Within ML-r²SCAN shifted to the HSE06 gap, triclinic NbCrPb<sub>2</sub>S<sub>2</sub>O<sub>12</sub> in P-1, No. 2 is found to have a direct absorption edge (α = 1 μm⁻¹) of 4.31 eV.
Within ML-r²SCAN shifted to the HSE06 gap, monoclinic La<sub>6</sub>Sn<sub>2</sub>O<sub>5</sub>S<sub>8</sub> in P2<sub>1</sub>/m, No. 11 is found to have a direct absorption edge (α = 1 μm⁻¹) of 3.14 eV.
Within ML-r²SCAN+U shifted to the HSE06 gap, FePaSn2O8 in I-4m2 is found to have a direct absorption edge (α = 1 μm⁻¹) of 3.73 eV.
Within ML-r²SCAN shifted to the HSE06 gap, TlRbSe in Pccn is found to have a direct absorption edge (α = 1 μm⁻¹) of 2.13 eV.
rhombohedral YbPdF<sub>6</sub> in R-3, No. 148 was studied in ML-r²SCAN shifted to the HSE06 gap, where its direct absorption edge (α = 1 μm⁻¹) equals 2.73 eV.
Within ML-r²SCAN+rVV10 shifted to the HSE06 gap, orthorhombic MgSnSe<sub>2</sub> in Pmc2<sub>1</sub>, No. 26 is found to have a direct absorption edge (α = 1 μm⁻¹) of 1.88 eV.
triclinic KTl<sub>2</sub>YCl<sub>6</sub> in P-1, No. 2 was studied in ML-r²SCAN+U+rVV10 shifted to the HSE06 gap, where its direct absorption edge (α = 1 μm⁻¹) equals 5.37 eV.
Within ML-r²SCAN shifted to the HSE06 gap, monoclinic Ba<sub>4</sub>Br<sub>3</sub>N<sub>3</sub>O<sub>2</sub>F<sub>2</sub> in P2<sub>1</sub>/c, No. 14 is found to have a direct absorption edge (α = 1 μm⁻¹) of 5.06 eV.